ML estimates for materials that may not exist (not simulated directly)

ML-r²SCAN predicts that Sc2Zn (Pnma, #62) has a minimum plasma frequency of 1.2 eV.